Values estimated by a neural network for possibly hypothetical materials (not simulated directly)

Sn₃As₂O₉ [P2₁/m] by ML-DFT-HSE06 => predicted band gap 3.2 eV
AgTiNbO₅ [Cm] by ML-DFT-r2SCAN (remark: without LO-TO splitting) => highest zone-center phonon 895 cm⁻¹
KMo₂O₅ (100) surface [C2/m] by ML-DFT-r2SCAN => work function 1.7 eV
glassy Hf₀.₈₇Sr₀.₁₃O₁.₅₀₃N₀.₂₄₅ by ML-r2SCAN with HSE06's shift (remark: a learned potential made the glass; this method failed a lab check) => predicted Tauc gap 4.2 eV
LaScP₂ [R3̄m] by ML-DFT-r2SCAN => plasma frequency 1.5 eV
Ga₀.₈₇₅Al₀.₁₂₅Sb/In₀.₄₃₇₅Al₀.₁₈₇₅Ga₀.₃₇₅As₀.₄₃₇₅Sb₀.₅₆₂₅ grown on GaP₀.₃₇₅Sb₀.₆₂₅(001) by ML-HSE06+SOC (remark: this method failed a lab check) => electron barrier from the first layer into the second -0.3 eV
GaMo₃N₅ [P31m] by ML-DFT-r2SCAN => bulk modulus 176 GPa
Sr contact on AlGaN₂ (0001) by ML-DFT-r2SCAN => interface energy 0.6 J/m²